## CsK3ZnSb2 (P63/mmc)
ML-HSE06+D3 results
E_f: -0.51 eV per atom